compound	space group	functional	remark	κ_min [W/(m·K)]
Ta3Eu4Ge4	#71	ML-r2SCAN	probably metallic, and in good metals electrons carry most of the heat	0.52
MgNb3C3	#214	ML-r2SCAN	probably metallic, and in good metals electrons carry most of the heat	1.7
Ti5Mn2Fe4Mo5Os4	#123	ML-r2SCAN	probably metallic, and in good metals electrons carry most of the heat	1.2
Gd3Rh4In	#166	ML-r2SCAN	probably metallic, and in good metals electrons carry most of the heat	0.59
KIr2Sb2	I4/mmm	ML-r2SCAN	probably metallic, and in good metals electrons carry most of the heat	0.43
Ta9Mn2Fe	#173	ML-r2SCAN	probably metallic, and in good metals electrons carry most of the heat	0.81
BaCa(SO3)2	#127	ML-r2SCAN	-	1.0
Sr2AgRhO6	P21/c	ML-r2SCAN+U	-	1.0
Mg2Zn29Sn7Bi7Sb2	#187	ML-r2SCAN	probably metallic, and in good metals electrons carry most of the heat	0.46
La7Al24Ni4PdRu4	#99	ML-r2SCAN	probably metallic, and in good metals electrons carry most of the heat	0.9
MnGeF4	#129	ML-r2SCAN+rVV10	-	0.81
HfMn2Fe2H5	#38	ML-r2SCAN	probably metallic, and in good metals electrons carry most of the heat	1.5